Rough figures, taken from calculations and perturbed at random

CaF2 in Fm-3m, V_Ca-F_i pair; approximate HSE06 (remark: the host may rearrange around v_Ca–F_i(+2); the host may rearrange around v_Ca–F_i(+1)); distance of the +2/+1 level below the conduction band: 8.99 eV
hexagonal La2O3 in P-3m1, single O vacancy directly beside a single La vacancy; approximate HSE06; -1/-2 level below the conduction band minimum: 1.12 eV
bixbyite In2O3, nearest-neighbour pair of Sn substituting for In and substitutional N on the O site; approximate HSE06; depth of the +2/+1 level below the CBM: 1.19 eV
sinoite (Si2N2O), O on N's site; approximate HSE06; +1/-1 transition level relative to the CBM (downward): 1.92 eV
monoclinic Ga2O3, single H interstitial directly beside an extra O atom between lattice sites; approximate HSE06; depth of the +2/+1 level below the CBM: 2.65 eV
diamond (C), C at an interstitial site in the first coordination shell of the C interstitial; approximate HSE06; transition level below conduction band (0/-1): -0.05 eV
alpha-BeO, Be vacancy beside F replacing an O atom; approximate HSE06; transition level below conduction band (0/-1): 8.24 eV
monoclinic ZrO2 in P21/c, complex of substitutional Sc on the Zr sublattice and a missing O atom; approximate HSE06; E_C − ε(+2/+1): 5.18 eV
4H-SiC, Al on Si's site next to a vacancy of Si; approximate HSE06 (remark: Al_Si–v_Si(0) can rearrange into a lower defect; Al_Si–v_Si(-1) can rearrange into a lower defect; Al_Si–v_Si can rearrange into a lower defect); 0/-1 transition level relative to the CBM (downward): 2.31 eV
wurtzite GaN in P63mc, 1NN complex of substitutional Be on the Ga site with Li on the Ga sublattice; approximate HSE06 (remark: the host may rearrange around Be_Ga–Li_Ga(0)); depth of the 0/-2 level below the CBM: 1.79 eV
quartz (SiO2) in P3221, nearest-neighbour pair of one Sn atom in place of a host Si atom and the H_i defect; approximate HSE06; distance of the +1/0 level below the conduction band: 3.91 eV
Hf0.5Zr0.5O2 in hafnia's polar orthorhombic form, with Hf and Zr in alternate (001) planes, Sc in place of one Hf atom paired with a vacant O site; approximate HSE06; -1/-2 transition level relative to the CBM (downward): 0.35 eV
HfO2 in Pca21, Mg substituting for Hf immediately neighbouring N occupying one O site; approximate HSE06 (remark: the host may rearrange around Mg_Hf–N_O(+5); Mg_Hf–N_O(+5) may not be converged); depth of the +5/+3 level below the CBM: 5.72 eV
α-Al2O3, La atom occupying an Al site; approximate HSE06; +2/+1 thermodynamic level below the CBM: 7.72 eV